# Approximate values from a learned model for known or invented materials

| compound | space group | case | method | remark | result |
|---|---|---|---|---|---|
| SrNiSi3 | I4mm, tetragonal | - | ML-r2SCAN | - | electron-phonon resistivity at 300 K 19.1 uOhm cm |
| Pb(100) contact to monolayer MoSSe (S side down) | - | - | ML-r2SCAN+rVV10 | - | unrelaxed work of adhesion 0.42 J/m² |
| (100)-oriented Ba8AuP5 surface | I-4, tetragonal | - | ML-r2SCAN+rVV10 | - | IP 2.91 eV |
| Nb3Pt on top of GaN(0001) | - | - | ML-r2SCAN | - | γ_int 0.96 J/m² |
| MoWO4 | Ibca, orthorhombic | - | ML-r2SCAN+U | - | modulus of rigidity (G) 103 GPa |
| (101)-oriented KCuPO4 surface | Pbca, orthorhombic | from the bulk band edges | ML-HSE06 | - | IP 6.72 eV |
| CoSiBe | I4mm, tetragonal | - | ML-r2SCAN | - | modulus of rigidity (G) 103 GPa |
| LiCrHfSe4 | Imma, orthorhombic | - | ML-r2SCAN and PBEsol+U | - | static dielectric constant 20.5 |
| BaSrCuAg3 | R-3m, rhombohedral | - | ML-r2SCAN | - | predicted E_gap 0.00 eV |
| BaMg2Be4Si4La4O21 | Pmn21, orthorhombic | - | ML-G0W0 with spin-orbit coupling | - | predicted E_gap 7.62 eV |
| YMg3H6N3F6 | P31, trigonal | - | ML-HSE06 | - | predicted E_gap 5.76 eV |
| W3MoN2Se6 | R3m, rhombohedral | - | ML-r2SCAN+rVV10 | - | predicted E_gap 0.90 eV |
| Mg2Mn6Ge3Pd15Pb | Pbam, orthorhombic | - | ML-r2SCAN | - | modulus of rigidity (G) 45.1 GPa |
| I4/mmm In(101) on R-3c Al2O3(01-12) | - | - | ML-r2SCAN+rVV10 | this method failed a lab check | work of separation W_sep 0.61 J/m² |
| (01-12)-oriented DyOF surface | R-3m, rhombohedral | - | ML-r2SCAN+rVV10 | 4f levels left out | IP 6.76 eV |
| (001)-oriented Pd2As3S surface | P21, monoclinic | - | ML-r2SCAN+rVV10 | - | electron work function 5.13 eV |
| a-(SnO2)0.463(WO3)0.242(ZnO)0.242(In2O3)0.053 | - | - | ML-r2SCAN | a learned potential made the glass | low-frequency dielectric constant 14.5 |
| Sr-terminated SrHfO3(101) (orthorhombic perovskite type) covered by Cr(110) | - | - | ML-r2SCAN+rVV10 with HSE06 band edges | - | Schottky barrier to the conduction band 1.87 eV |
| junction between Ga0.3125Al0.6875Sb and CdSe, coherently strained to (110)-oriented Zn0.6875Cd0.3125Te | - | - | ML-HSE06 with spin–orbit coupling | this method failed a lab check | valence-band offset (first layer minus the second layer) 1.26 eV |
| MgO(100) covered by PtSi(101) | - | - | ML-r2SCAN+rVV10 with HSE06 band edges | this method failed a lab check | Schottky barrier to the conduction band 3.67 eV |
| (111)-oriented ZrGe3 surface | Pm-3m, cubic | - | ML-r2SCAN+rVV10 | - | electron work function 4.29 eV |
| Ti2CdC | P63/mmc | (10-10) surface | ML-r2SCAN | - | r²SCAN adsorption energy of F -2.66 eV |
| Nb | - | isolated Ta solute atom | ML-r2SCAN | - | E_sol relative to the pure solute element -0.01 eV |
| La3Y3Au2Se6O6 | P21/c, monoclinic | - | ML-r2SCAN and HSE06 | - | static dielectric constant 19.8 |
| (100)-oriented HfP2S7 surface | Pa-3, cubic | - | ML-r2SCAN | - | surface energy per unit area 0.19 J/m² |
| Y12ScC7 | Imma, orthorhombic | - | ML-r2SCAN | - | bulk modulus K 74 GPa |
| Sn(TeO3)2 | Pa-3, cubic | - | ML-DD-r2SCANH with spin-orbit coupling | - | predicted E_gap 5.94 eV |
| t-HfO2(100) with a DyNiSb(100) overlayer | - | - | ML-r2SCAN+rVV10 with HSE06 band edges | 4f levels left out | valence-band offset (film minus the substrate) 4.31 eV |
| Ba2PtHfO6 | Fm-3m, cubic | - | ML-r2SCAN+rVV10 | - | modulus of rigidity (G) 104 GPa |
| amorphous Hf70Ta18Al8Zr4 oxide | - | - | ML-r2SCAN+rVV10 | a learned potential made the glass | density 8.71 g/cc |
| Al15Te2MoSe16O6 | P-1, triclinic | - | ML-r2SCAN+rVV10 | - | bulk modulus K 33.4 GPa |
| Li2MgAl2Zn2Se7 | P1, triclinic | - | ML-r2SCAN+rVV10 | - | predicted E_gap 3.00 eV |